# Properties predicted by machine learning

With ML-r2SCAN with HSE06 band edges, we obtain for the AlP(110)/ScCu2Ga interface (remark: this method failed a lab check) a φBn of 0.48 eV.

With ML-r2SCAN with HSE06 band edges, we obtain for Ga on H-terminated diamond(001) (remark: this method failed a lab check) a φBn of 4.91 eV.

With ML-r2SCAN with HSE06 band edges, we obtain for the Ga2AsP(001)/ZrRuSi interface (remark: this method failed a lab check) a φBn of 0.95 eV.

With ML-r2SCAN with HSE06 band edges, we obtain for the Si(110)/Ta5B6 interface (remark: this method failed a lab check) a φBn of 0.51 eV.

Calculations on the H-terminated diamond(100)/Ni3Si interface with ML-r2SCAN with HSE06 band edges (remark: this method failed a lab check) yield a φBn of 4.91 eV.

Calculations on TaNi2Ga on CdS(10-10) with ML-r2SCAN with HSE06 band edges (remark: this method failed a lab check) yield a φBn of 0.23 eV.

With ML-r2SCAN with HSE06 band edges, we obtain for Nb2AlC on AlGaN2(000-1) (remark: this method failed a lab check) a φBn of 1.90 eV.

Calculations on the CdS(10-10)/WRh3 interface with ML-r2SCAN with HSE06 band edges (remark: this method failed a lab check) yield a φBn of 0.25 eV.

Calculations on the O-terminated diamond(100)/ScAl3 interface with ML-r2SCAN with HSE06 band edges (remark: this method failed a lab check) yield a φBn of 3.13 eV.

Calculations on the diamond(110)/PtGe2 interface with ML-r2SCAN with HSE06 band edges (remark: this method failed a lab check) yield a φBn of 4.26 eV.

Calculations on the InP(110)/YSe interface with ML-r2SCAN with HSE06 band edges (remark: this method failed a lab check) yield a φBn of 0.30 eV.

With ML-r2SCAN with HSE06 band edges, we obtain for the AlSb(110)/NbRh interface (remark: this method failed a lab check) a φBn of 0.92 eV.